Calculated results with some random noise added

monoclinic ZrO₂ (space group P2₁/c, #14), C atom occupying an O lattice site neighboring a C atom occupying an O lattice site (C_{O}–C_{O}); approximate DFT-HSE06 (remark: a level of C_O–C_O may be missing); (−4/−2) defect level above the top of the valence band: 4.75 eV
bixbyite In₂O₃, N atom occupying an O lattice site neighboring a F interstitial defect (N_{O}–Fᵢ); approximate DFT-HSE06 (remark: N_O–F_i(0) can rearrange into a lower defect; the host may rearrange around N_O–F_i(0); N_O–F_i can rearrange into a lower defect); (−1/0) defect level above the top of the valence band: 2.88 eV
InGaZnO₄ (space group P2/m, #10), N atom occupying an O lattice site neighboring Zn on the Ga site (N_{O}–Zn_{Ga}), an ordered alloy; approximate DFT-HSE06 (remark: the host may rearrange around N_O–Zn_Ga(+2)); (−1/+2) defect level above the top of the valence band: 1.19 eV
θ-Al₂O₃, vacant Al site neighboring a H interstitial defect (Va_{Al}–Hᵢ); approximate DFT-HSE06; (−1/0) defect level above the top of the valence band: 0.45 eV
beta-Ga₂O₃, Ca atom occupying a Ga lattice site neighboring a vacant O site (Ca_{Ga}–Va_{O}); approximate DFT-HSE06; (+1/+2) defect level above the top of the valence band: 0.32 eV
alpha-quartz SiO2 (space group P3221), Ga on Si's site next to Sn on Si's site; approximate DFT-HSE06 (remark: the host may rearrange around Ga_Si–Sn_Si(+1)); (0/+1) defect level above the top of the valence band: -0.09 eV
cubic Y₂O₃, Zr atom occupying an Y lattice site (Zr_{Y}); approximate DFT-HSE06; (0/+1) defect level above the top of the valence band: 4.85 eV
cubic BAs (space group F4̄3m, #216), Si atom occupying an As lattice site neighboring a vacant B site (Si_{As}–Va_{B}); approximate DFT-HSE06; (−1/0) defect level above the top of the valence band: 0.85 eV
beta-Si₃N₄, Hf atom occupying a Si lattice site neighboring Si on the N site (Hf_{Si}–Si_{N}); approximate DFT-HSE06 (remark: Hf_Si–Si_N(+4) may not be converged; Hf_Si–Si_N(+3) may not be converged); (+3/+4) defect level above the top of the valence band: 0.36 eV
monoclinic HfO2 (space group P21/c), Lu on Hf's site next to a vacancy of O; approximate DFT-HSE06; (−1/0) defect level above the top of the valence band: 4.35 eV
4H-SiC, Sc atom occupying a Si lattice site neighboring a C self-interstitial (Sc_{Si}–Cᵢ); approximate DFT-HSE06 (remark: Sc_Si–C_i(+3) can rearrange into a lower defect; Sc_Si–C_i(+3) may not be converged); (+1/+3) defect level above the top of the valence band: 0.23 eV
HfSiO4 (space group I41/amd), F on O's site next to a vacancy of O; approximate DFT-HSE06; (−1/+1) defect level above the top of the valence band: 5.41 eV
fluorite CaF₂, H interstitial defect neighboring a H interstitial defect (Hᵢ–Hᵢ); approximate DFT-HSE06; (−2/0) defect level above the top of the valence band: 8.02 eV
wurtzite GaN, As atom occupying a N lattice site neighboring a Fe atom occupying a Ga lattice site (As_{N}–Fe_{Ga}); approximate DFT-HSE06; (0/+1) defect level above the top of the valence band: 1.82 eV
wurtzite BeO (space group P6₃mc, #186), B atom occupying a Be lattice site neighboring a Li atom occupying a Be lattice site (B_{Be}–Li_{Be}); approximate DFT-HSE06 (remark: some electrons of B_Be–Li_Be(-4) may be the host's own; B_Be–Li_Be(-4) may not be converged; B_Be–Li_Be(-6) can rearrange into a lower defect; some electrons of B_Be–Li_Be(-6) may be the host's own; B_Be–Li_Be(-6) may not be converged); (−6/−4) defect level above the top of the valence band: 9.65 eV
MgO (space group Fm3̄m, #225), Li atom occupying a Mg lattice site neighboring a Sc atom occupying a Mg lattice site (Li_{Mg}–Sc_{Mg}); approximate DFT-HSE06; (0/+1) defect level above the top of the valence band: -0.44 eV